# Surrogate-model predictions for materials that may not exist (not calculations)

At the ML-r²SCAN level, Ca2WN3 in P-1, triclinic shows an ε(0) of 16. According to ML-HSE06, K3TlAs2(001) in C2/c, monoclinic (from the bulk band edges) has an IP of 2.8 eV. At the ML model of a dielectric-dependent hybrid + spin-orbit coupling level, the Pb0.5Sr0.5HfO3/Ca0.5Pb0.5Sn0.5Ti0.5O3 heterojunction, coherently strained to (001)-oriented Sr0.5Pb0.5HfO3 (remark: this method failed a lab check) shows a conduction band offset ΔEc (positive if lower in the first layer) of -0.9 eV. According to ML-TASK, NaAgGa2S4 in Pmmn, orthorhombic has a predicted energy band gap of 2.9 eV. According to ML-HSE06 + spin-orbit coupling, the GaP0.0625As0.9375/Ga0.4375Al0.5625As heterojunction, coherently strained to (001)-oriented InP (remark: this method failed a lab check) has a conduction band offset ΔEc (positive if lower in the first layer) of 0.5 eV. According to ML-r2SCAN with HSE06 band edges, a nitrogen dopant on an oxygen site (NO) in Y6TeO12 in R-3, rhombohedral (remark: further charges may be stable) has a (0/+1) thermodynamic transition level above the valence band edge of 1.2 eV. At the ML-r2SCAN+rVV10 level, C12H15ClN2OS in P-1, triclinic shows an electron band mass of 6 m0. According to ML-r2SCAN with hybrid band edges, amorphous Ce0.6Ti0.4O2 on 4H-SiC (remark: a learned potential made the glass; this method failed a lab check) has a conduction band offset ΔEc (positive if lower in the semiconductor) of -0.2 eV.